Neural-network predictions for known or invented materials (not simulated directly)

With ML-r²SCAN, we obtain for C12H10N6 (space group P-1) a bulk modulus B_0 of 10.8 GPa.

With ML-r²SCAN+rVV10, we obtain for Ho2Te3 (space group Fddd) a ΔE_f of -1.66 eV atom⁻¹.

Calculations on NaFeVS3 (space group Cm) with ML-r²SCAN+rVV10 yield a ΔE_f of -1.06 eV atom⁻¹.

Calculations on amorphous Sc24.9Al8.6Hf5.4O61.1 with ML-r²SCAN+rVV10 (remark: a learned potential made the glass) yield a volumetric mass density of 4.68 g/cm^3.

Calculations on the Ge5Ni6(10-11) surface (space group R-3m) with an ML model of the study of adsorption in HSE06 (starting from r²SCAN's structures) yield a HSE06-calculated fluorine adsorption energy ΔE_F of -0.35 eV.

With ML-HSE06, we obtain for a bismuth-on-selenium antisite defect in LaBi3Se6 (space group P21/m) (remark: further charges may be stable) a (0/1+) thermodynamic transition level above the valence band edge of 0.33 eV.

With ML-r²SCAN, we obtain for Ca3Pd2 (space group I4/mmm) a ΔE_f of -0.56 eV atom⁻¹.

With ML-r²SCAN+rVV10, we obtain for cubic Gd2Ti2O7 (100)/cubic YH2 (110) (remark: this method failed a lab check) a work of separation W_sep of 1.80 J m-2.

With ML-r²SCAN+U, we obtain for NaYSi2O6 (space group C2/c) (T = 300 K) a lattice thermal conductivity κ_pure of isotopically pure material of 3.13 W/mK.

Calculations on BaNa2GeSe2S2 (space group C2) with ML-r²SCAN and r²SCAN+rVV10 yield a static dielectric constant κ of 10.0.

With ML-HSE06, we obtain for the CuAuS4(011) surface (space group P21/m) (from the bulk band edges) an ionization energy of 5.77 eV.

With ML-PBEsol, we obtain for the LaVNiP2(011) surface (space group I-4m2) a vacuum work function of 4.19 eV.

Calculations on the Zn0.5625Cd0.4375Se/GaP0.5625Sb0.4375 interface, (001) orientation, at the in-plane lattice constant of GaAs with ML-HSE06 + SOC (remark: this method failed a lab check) yield a conduction-band edge of GaP0.5625Sb0.4375 above that of Zn0.5625Cd0.4375Se of 0.64 eV.

Calculations on TaNi2 on ZnS(110) with ML-r²SCAN with HSE06 band edges (remark: this method failed a lab check) yield an electron barrier height of 1.32 eV.

Calculations on the Ta10C9(0001) surface (space group R-3m) with ML-r²SCAN yield a vacuum work function of 4.58 eV.

Calculations on cubic NaCl (110)/rhombohedral TeO3 (0001), lattice match 2 with ML-r²SCAN+rVV10 (remark: this method failed a lab check) yield a work of separation W_sep of 1.01 J m-2.

Calculations on Cs2NaGa3(CN)6 (space group P63/mmc) with ML-r²SCAN yield a static dielectric constant κ of 7.7.

With ML-r²SCAN+rVV10, we obtain for amorphous Si54P28Li18 oxide (remark: a learned potential made the glass) a volumetric mass density of 2.32 g/cm^3.

With ML-r²SCAN, we obtain for TlAgHfS3 (space group P21/m) a static dielectric constant κ of 28.2.

With ML-HSE06, we obtain for Mg3B2N4 (space group R-3m) a high-frequency relative permittivity of 3.51.

Calculations on P-3m1 HfS2(0001) on F-43m ScPdSb(110) with ML-r²SCAN+rVV10 with HSE06 band edges yield a valence-band edge of HfS2 above that of ScPdSb of -1.63 eV.

Calculations on the ZnB2S4O16(11-1) surface (space group P21/c) (from the bulk band edges) with ML-HSE06 yield an ionization energy of 10.66 eV.

With ML-HSE06, we obtain for Ba13Co3O16 (space group Pm-3m) a predicted energy gap of 2.84 eV.

Calculations on ZnAl2Te4 (space group P2) with ML-HSE06 yield a high-frequency relative permittivity of 7.18.

With ML-r²SCAN+rVV10, we obtain for Cu3Au(111) on Y2SiO5(001) (X2 oxyorthosilicate structure) (remark: this method failed a lab check) a work of separation W_sep of 0.91 J m-2.

Calculations on amorphous Si14La10.7W7.8O67.5 with an ML model of a learned potential yield a volumetric mass density of 4.52 g/cm^3.

Calculations on amorphous cobalt-phosphorus-selenium (63 at.% Co, 12 at.% P and 25 at.% Se) with ML-r²SCAN (remark: a learned potential made the glass) yield a volumetric mass density of 7.17 g/cm^3.

Calculations on Sr3Y4Zn2In2Fe3 (space group I-4m2) with ML-r²SCAN yield a bulk modulus B_0 of 41.4 GPa.

With ML-r²SCAN, we obtain for the Pa4Al3(11-22) surface (space group P6/mmm) a vacuum work function of 3.56 eV.

With ML-r²SCAN, we obtain for Ca2Al4V6O23 (space group P-3m1) an average lattice thermal conductivity κ_L at 300 K without isotope scattering (Boltzmann transport equation, r2SCAN) of 3.4 W/mK.

Calculations on the Hf4TiC5(001) surface (space group I4/m) with ML-r²SCAN yield a vacuum work function of 4.22 eV.

Calculations on the Co3In4(0001) surface (space group R-3m) with ML-r²SCAN yield a r²SCAN ΔE_ads(Cl) of -1.18 eV.